## Y11Co4Ag9 [Cmmm]
ML-r²SCAN results
minimum plasma frequency: 1.83 eV